Surrogate-model predictions for real and hypothetical materials (not first-principles results):

When La-Ca-Hf-O glass (cation ratio La:Ca:Hf = 44:32:24) is calculated with ML-r²SCAN with HSE06's shift (remark: a learned potential made the glass; this method failed a lab check), the predicted Tauc band gap is 5.1 eV. We ran ML-r²SCAN with HSE06's shift on Hf-Mg-O glass (cation ratio Hf:Mg = 65:35) (remark: a learned potential made the glass; this method failed a lab check) and found that its predicted Tauc band gap is 5.6 eV. When Zr-Bi-Ti-O glass (cation ratio Zr:Bi:Ti = 48:44:8) is calculated with ML-r²SCAN with HSE06's shift (remark: a learned potential made the glass; this method failed a lab check), the predicted Tauc band gap is 3.7 eV. When amorphous Zn55Y45 oxide is calculated with ML-r²SCAN with HSE06's shift (remark: a learned potential made the glass; this method failed a lab check), the predicted Tauc band gap is 3.5 eV. When Zr-Al-O glass (cation ratio Zr:Al = 57:43) is calculated with ML-r²SCAN with HSE06's shift (remark: a learned potential made the glass; this method failed a lab check), the predicted Tauc band gap is 5.3 eV. When amorphous Si40Bi39Zr21 oxide is calculated with ML-r²SCAN with HSE06's shift (remark: a learned potential made the glass; this method failed a lab check), the predicted Tauc band gap is 4.2 eV. When As-Te-P glass (40 at.% Te and 9 at.% P, balance As) is calculated with ML-r²SCAN with HSE06's shift (remark: a learned potential made the glass; this method failed a lab check), the predicted Tauc band gap is 0.6 eV. When amorphous K47Mo41B12 oxide is calculated with ML-r²SCAN with HSE06's shift (remark: a learned potential made the glass; this method failed a lab check), the predicted Tauc band gap is 4.5 eV. When Si₂₁.₃Al₁₈.₃B₃O₂₃N₃₄.₄ glass is calculated with ML-r²SCAN with HSE06's shift (remark: a learned potential made the glass; this method failed a lab check), the predicted Tauc band gap is 4.9 eV. We ran ML-r²SCAN with HSE06's shift on Zr-La-O glass (cation ratio Zr:La = 84:16) (remark: a learned potential made the glass; this method failed a lab check) and found that its predicted Tauc band gap is 5.1 eV. When Te-Sr-Se glass (32 at.% Sr and 18 at.% Se, balance Te) is calculated with ML-r²SCAN with HSE06's shift (remark: a learned potential made the glass; this method failed a lab check), the predicted Tauc band gap is 1.4 eV. We ran ML-r²SCAN with HSE06's shift on Cu-Ge-Te glass (36 at.% Ge and 23 at.% Te, balance Cu) (remark: a learned potential made the glass; this method failed a lab check) and found that its predicted Tauc band gap is 0.9 eV.